Surrogate-model predictions

## IGZO (InGaZnO4) (space group P2/m, No. 10), complex formed by tantalum on the zinc site and a gallium vacancy defect, an ordered alloy
surrogate DFT-HSE06 results
remark: shallow levels aren't counted
(+3/+2) CTL above the VBM: 0.26 eV

## alpha-quartz silica (space group P3221, No. 154), complex formed by tellurium on the oxygen site and the copper interstitial
ML-estimated DFT-HSE06 results
remark: shallow levels aren't counted
(+3/+2) CTL above the VBM: 0.31 eV

## zinc-blende gallium arsenide, complex formed by sulfur on the arsenic site and zirconium on the gallium site
estimated DFT-HSE06 results
remark: shallow levels aren't counted
(+2/0) CTL above the VBM: 1.03 eV

## c-boron nitride, complex formed by niobium on the boron site and sulfur on the nitrogen site
ML-DFT-HSE06 results
remark: shallow levels aren't counted
(+3/+2) CTL above the VBM: 1.86 eV

## hafnium oxide (HfO2) (space group Pca21, No. 29), complex formed by barium on the hafnium site and phosphorus on the oxygen site
ML-estimated DFT-HSE06 results
remark: shallow levels aren't counted
(+5/+3) CTL above the VBM: 1.78 eV

## 4H-SiC (space group P63mc), Al on Si's site next to In on C's site
estimated DFT-HSE06 results
remark: shallow levels aren't counted
(-1/-2) CTL above the VBM: 2.51 eV

## hexagonal La2O3 (space group P-3m1), B on La's site next to interstitial Na
surrogate DFT-HSE06 results
remark: shallow levels aren't counted
(+1/-1) CTL above the VBM: 4.46 eV

## anatase titanium dioxide, complex formed by indium on the titanium site and silicon on the oxygen site
ML-estimated DFT-HSE06 results
remark: shallow levels aren't counted
(+3/+1) CTL above the VBM: 3.05 eV